Machine-learning estimates, not calculations

rutile SnO₂ (P4₂/mnm), Sb_{Sn}–Mnᵢ complex / ML-HSE06 / binding energy of the complex (energy cost of separating the pair) for Sb_{Sn}[+] + Mnᵢ[3+] → (Sb_{Sn}-Mnᵢ)[4+] -1.09 eV
ZB GaAs, Ta_{Ga}–Zn_{Ga} complex / estimated HSE06 / binding energy of the complex (energy cost of separating the pair) for Ta_{Ga}[+] + Zn_{Ga}[-] → (Ta_{Ga}-Zn_{Ga})[0] 0.33 eV
monoclinic HfO2 (P21/c), Te on O's site next to interstitial F / ML-predicted HSE06 (remark: shallow levels aren't counted) / (3+/5+) CTL above the VBM 1.11 eV
rock-salt TiN (Fm3̄m), diffusion of N-site In via N vacancies / surrogate r²SCAN / migration barrier 3.84 eV